Learned estimates of DFT results for known or invented materials (not first-principles results).

Q: What does ML-r2SCAN give for Y<sub>3</sub>Zn<sub>2</sub>In<sub>9</sub> in Immm, #71?
A: The resistivity ρ at 300 K is 33 μΩ-cm.

Q: What does ML-PBEsol + SOC give for HfTaWSb in Cmcm, #63?
A: The resistivity ρ at 300 K is 49 μΩ-cm.

Q: What does ML-PBEsol give for Mg<sub>2</sub>Ta<sub>3</sub>Nb<sub>3</sub>B<sub>8</sub>C<sub>4</sub> in Pm, #6?
A: The resistivity ρ at 300 K is 23 μΩ-cm.

Q: What does ML-PBEsol give for CoAu<sub>3</sub> in P-3, #147?
A: The resistivity ρ at 300 K is 10 μΩ-cm.

Q: What does ML-r2SCAN give for Dy<sub>3</sub>Al<sub>2</sub>Sn<sub>3</sub> in P-62m, #189?
A: The resistivity ρ at 300 K is 26 μΩ-cm.

Q: What does ML-r2SCAN give for LaTaCdInAu<sub>4</sub> in P4<sub>1</sub>, #76?
A: The resistivity ρ at 300 K is 54 μΩ-cm.

Q: What does ML-PBEsol + SOC give for TaRh<sub>4</sub>Zn<sub>3</sub> in P4/mmm, #123?
A: The resistivity ρ at 300 K is 12 μΩ-cm.

Q: What does ML-PBEsol give for Hf<sub>3</sub>Ge<sub>2</sub>P in Immm, #71?
A: The resistivity ρ at 300 K is 18 μΩ-cm.